Crystal; Method; Remark; Young's modulus [GPa]
non-crystalline SnO₂–ZnO–SiO₂–Ga₂O₃ (66 mol% SnO₂, 22.7 mol% ZnO, 8.2 mol% SiO₂, 3.1 mol% Ga₂O₃); ML-r2SCAN+rVV10; a learned potential made the glass; 117
non-crystalline Sb₁₈Te₂₇S₅₅ (at.%); ML-r2SCAN+rVV10; a learned potential made the glass; 18.4
non-crystalline Al₃₁Ge₃₀Te₃₉ (at.%); ML-r2SCAN+rVV10; a learned potential made the glass; 46.4
non-crystalline Ge₁₀Sb₃Se₈₇ (at.%); ML-r2SCAN+rVV10; a learned potential made the glass; 12.5
non-crystalline Ta₂O₅–ZrO₂–HfO₂–SrO (29.9 mol% Ta₂O₅, 40.3 mol% ZrO₂, 18.2 mol% HfO₂, 11.7 mol% SrO); ML-r2SCAN+rVV10; a learned potential made the glass; 107
a-Ti₇₀Al₂₂Mg₈ (at.%); ML-r²SCAN; "a learned potential made the glass; the modulus is about 15% above a fully relaxed glass's"; 101
amorphous Bi51Si49 oxide; ML-r2SCAN+rVV10; a learned potential made the glass; 56
non-crystalline Si₀.₇₆B₀.₁₉La₀.₀₅O₀.₉₈N₀.₆; ML-r2SCAN+rVV10; a learned potential made the glass; 109
a-La₄₁Ca₃₉P₂₀ (at.%); ML-r²SCAN; "a learned potential made the glass; the modulus is about 15% above a fully relaxed glass's"; 29.9
non-crystalline CaO–Nb₂O₅–SiO₂ (52.4 mol% CaO, 22 mol% Nb₂O₅, 25.6 mol% SiO₂); ML-r2SCAN+rVV10; a learned potential made the glass; 71
non-crystalline Se₈₆S₁₄ (at.%); ML-r2SCAN+rVV10; a learned potential made the glass; 11.1
non-crystalline MgO–Al₂O₃ (82.4 mol% MgO, 17.6 mol% Al₂O₃); ML-r2SCAN+rVV10; a learned potential made the glass; 128
non-crystalline ZrO₂–Ta₂O₅–Ga₂O₃ (75 mol% ZrO₂, 14.4 mol% Ta₂O₅, 10.6 mol% Ga₂O₃); ML-r2SCAN+rVV10; a learned potential made the glass; 124
non-crystalline Ga₁₂Se₈₈ (at.%); ML-r2SCAN+rVV10; a learned potential made the glass; 15.3
non-crystalline Fe₄₃Si₅₀N₇ (at.%, ρ = 1.539 g/cm³); ML-r2SCAN+rVV10; a learned potential made the glass; 111
amorphous Si79H21 at 2.240 g/cm³; ML-r2SCAN+rVV10; a learned potential made the glass; 97
amorphous La77Si23 oxide; ML-r2SCAN+rVV10; a learned potential made the glass; 78
non-crystalline Al₅₆B₄₄ (at.%, ρ = 2.252 g/cm³); ML-r2SCAN+rVV10; a learned potential made the glass; 153
non-crystalline SiO₂–MgO–Ta₂O₅ (53.7 mol% SiO₂, 41.1 mol% MgO, 5.3 mol% Ta₂O₅); ML-r2SCAN+rVV10; a learned potential made the glass; 90
non-crystalline SiO₂–La₂O₃–Al₂O₃ (83.7 mol% SiO₂, 11.6 mol% La₂O₃, 4.7 mol% Al₂O₃); ML-r2SCAN+rVV10; a learned potential made the glass; 69
amorphous C58H42 at 2.285 g/cm³; ML-r2SCAN+rVV10; a learned potential made the glass; 290
non-crystalline Si₀.₇₇Y₀.₂₃O₀.₇₅N₀.₇₅; ML-r2SCAN+rVV10; a learned potential made the glass; 142
amorphous Ti47Sb14Te39; ML-r2SCAN+rVV10; a learned potential made the glass; 50.9
amorphous B59Si41 oxynitride with 7% N; ML-r2SCAN+rVV10; a learned potential made the glass; 41.8
non-crystalline Co₈₉Hf₇N₄ (at.%); ML-r²SCAN; "a learned potential made the glass; the modulus is about 15% above a fully relaxed glass's"; 153
non-crystalline HfO₂–B₂O₃ (95.3 mol% HfO₂, 4.7 mol% B₂O₃); ML-r2SCAN+rVV10; a learned potential made the glass; 146
amorphous Si43Al36Hf21 oxynitride with 39% N; ML-r2SCAN+rVV10; a learned potential made the glass; 158
non-crystalline Ge₃₇As₂₁Se₄₂ (at.%); ML-r2SCAN+rVV10; a learned potential made the glass; 28.6
non-crystalline In₂O₃-Ga₂O₃-ZnO (molar ratio 48.7:22.2:29.1); ML-r2SCAN+rVV10; a learned potential made the glass; 107
non-crystalline ZrO₂–Bi₂O₃ (90.1 mol% ZrO₂, 9.9 mol% Bi₂O₃); ML-r2SCAN+rVV10; a learned potential made the glass; 118
non-crystalline In₁₆Ge₁₇Se₆₇ (at.%); ML-r2SCAN+rVV10; a learned potential made the glass; 20.9
a-Ti₆₆La₂₀P₁₄ (at.%); ML-r²SCAN; "a learned potential made the glass; the modulus is about 15% above a fully relaxed glass's"; 72